Estimates for ideal, clean interfaces

Formula & Method & Remark & Result \\
\hline
Im-3m Na(110) on Fm-3m KBr(100) & ML-predicted r2SCAN+rVV10 & this method failed a lab check: work of separation & work per unit area to separate the interface into two free surfaces 0.1 J m⁻² \\
La2O3 (0001) (P-3m1) with a Pa (101) (I4/mmm) overlayer & ML-predicted r2SCAN+rVV10 & this method failed a lab check: work of separation & work per unit area to separate the interface into two free surfaces 2.1 J m⁻² \\
Fm-3m Rh(111) on Pm-3m LaPb3(111) & ML-predicted r2SCAN+rVV10 & - & work per unit area to separate the interface into two free surfaces 3 J m⁻² \\
Ga (010)/TiO2 (001) (brookite type) interface & ML-predicted r2SCAN+rVV10 & this method failed a lab check: a work of adhesion's change between two substrates & reversible work per unit area to separate the interface into two free surfaces 0.8 J m⁻² \\
I4/mcm Hf2Ge(112) on P63/mmc Dy(10-10) & ML-predicted r2SCAN+rVV10 & - & work per unit area to separate the interface into two free surfaces 2.8 J m⁻² \\
Pm-3m TmAu(110) on R-3m B(10-11) & ML-predicted r2SCAN+rVV10 & this method failed a lab check: work of separation & work per unit area to separate the interface into two free surfaces 3.2 J m⁻² \\
Ba(110) on Ta-ended TaN(10−11) (tungsten carbide structure) & ML-predicted r2SCAN+rVV10 & this method has passed no lab check, and failed one on pairs that react & reversible work per unit area to separate the interface into two free surfaces 2 J m⁻² \\
CaI2 (0001) (P-3m1) with a RbYS2 (0001) (R-3m) overlayer & ML-predicted r2SCAN+rVV10 & - & work per unit area to separate the interface into two free surfaces 0.2 J m⁻² \\
IrSi (101) (Pnma) with a Pd2Si (0001) (P-62m) overlayer & ML-predicted r2SCAN+rVV10 & - & work per unit area to separate the interface into two free surfaces 3.1 J m⁻² \\
Sr4P2O (110) (I4/mmm) with a Ge (111) (Fd-3m) overlayer & ML-predicted r2SCAN+rVV10 & - & work per unit area to separate the interface into two free surfaces 1.1 J m⁻² \\
PrOI (001) (P4/nmm) with a PbClF (001) (P4/nmm) overlayer & ML-predicted r2SCAN+rVV10 & - & work per unit area to separate the interface into two free surfaces 0.3 J m⁻² \\
Co2FeAl (100) (Fm-3m) with a ScAl3 (110) (Pm-3m) overlayer & ML-predicted r2SCAN+rVV10 & - & work per unit area to separate the interface into two free surfaces 4.3 J m⁻² \\
P6/mmm NbB2(11-20) on P63/mmc Ta4AlC3(0001) & ML-predicted r2SCAN+rVV10 & - & work per unit area to separate the interface into two free surfaces 4.8 J m⁻² \\
P4/mbm RbAlF4(111) on I4/mmm Sr4As2O(001) & ML-predicted r2SCAN+rVV10 & - & work per unit area to separate the interface into two free surfaces 0.5 J m⁻² \\
P63/mcm Zr5Ge3(10-10) on Pnma SrHfO3(010) & ML-predicted r2SCAN+rVV10 & this method failed a lab check: work of separation & work per unit area to separate the interface into two free surfaces 1.9 J m⁻² \\
GaN (11-20) (P6_3mc) with a Ta3N5 (110) (Cmcm) overlayer & ML-predicted r2SCAN+rVV10 & - & work per unit area to separate the interface into two free surfaces 1.7 J m⁻² \\